In place of calculations or measurements, all entries below give a machine-learned model's estimate of what the named method would yield. Some random noise has been added.

Within the estimated hybrid DFT (HSE06) approximation, the binding energy (neutral defects, positive means attraction) for the Sr(Ge)–Y(Ge) pair in zinc-blende Si0.5Ge0.5 (ordered alloy) takes the value 1.11 eV.
Result for an interstitial fluorine atom placed at the Sr-on-Si(110) interface (remark: an idealized interface), estimated DFT (r2SCAN) level, interface segregation energy (lowest-energy interface site minus semiconductor bulk site): about -4.32 eV.
Next is Fe on Si's site next to Se on Ge's site in zinc-blende SiGe (F-43m, an ordered alloy), where estimated hybrid DFT (HSE06) puts the Eb (neutral defects, energy released on pairing) at 2.4 eV.
The entry for a pair made of an Y-for-Ge substitution and Pd at an interstitial site (Y_Ge–Pdᵢ) in zinc-blende Si₀.₅Ge₀.₅ (F-43m, atomically ordered alloy) records the estimated hybrid DFT (HSE06) binding energy (positive if they attract) (between neutral defects) as 1.7 eV.
According to estimated DFT (r2SCAN), the interfacial dopant segregation energy for a substitutional arsenic atom at the interface that Ge(001) forms with LaGe (remark: an idealized interface) equals -1.4 eV.
If you need the segregation energy (energy change on moving the dopant from inside the semiconductor to its most stable interface site) for Gd3Si5 on Si(110) with interstitial zirconium at the interface (remark: an idealized interface), estimated DFT (r2SCAN) gives about -2.5 eV.
For an overlayer of Mg(0001) on V-terminated V3Si(001) (A15 type) with oxygen at a coverage of 1/3 ML at the buried interface (remark: not checked against measurements), the estimated DFT (r2SCAN) relaxed work of separation is 1.1 J m-2.
In the estimated hybrid DFT (HSE06) description of the (Ru_C + Cl_C) complex in diamond (C), the pair binding energy (neutral pair from neutral constituents, isolated defects minus complex) is 5.1 eV.
Estimated binding energy of the complex for neutral pair from neutral constituents (isolated defects minus complex) for a complex of the F interstitial and Sb substituting for As (F$_{i}$–Sb$_{As}$) in GaAs (estimated hybrid DFT (HSE06)): 0.5 eV.
With exchange and correlation described by estimated DFT (r2SCAN), the segregation energy for the Nb_i defect at the junction of YZn3 and Si(110) (remark: an idealized interface) is -2.3 eV.
For the V(110)/Zr-terminated Zr2SnC(0001) (211 MAX type) interface after the addition of hydrogen impurities at 2.0e14 cm⁻² (remark: not checked against measurements), the estimated DFT (r2SCAN) work of adhesion (energy per area to part the interface into relaxed surfaces, leaving the impurity where the energy is lower) is about 3.8 J m-2.
System: the La/SiGe(001) interface with the silver interstitial (remark: an idealized interface); functional: estimated DFT (r2SCAN); interface segregation energy (referenced to the dopant inside the semiconductor, negative if the best interface site attracts it): -2.9 eV.
Q: What is the estimated hybrid DFT (HSE06) binding energy (positive if they attract) (between neutral defects) for a Re_Ti-S_O pair in rutile (titanium dioxide)? A: 1.2 eV.
Within the estimated hybrid DFT (HSE06) approximation, the binding energy (positive if they attract) (between neutral defects) for a Pt–Cr defect pair (Pt(Mg)–Cr(i)) in MgO takes the value 4.3 eV.
Using estimated DFT (r2SCAN), we find that the dopant segregation energy for an extra silver atom between lattice sites in the interfacial region of VN/Si(110) (remark: an idealized interface) is about -1.5 eV.
The interfacial segregation energy obtained with estimated DFT (r2SCAN) for one chlorine atom in an interstitial position placed at the GdSi2-on-Si(110) interface (remark: an idealized interface) is -6.6 eV.
The entry for the platinum–nickel complex (Pt_Zr–Ni_Si) in ZrSiO4 (I41/amd) records the estimated hybrid DFT (HSE06) binding energy (positive if they attract) (between neutral defects) as about 1.2 eV.
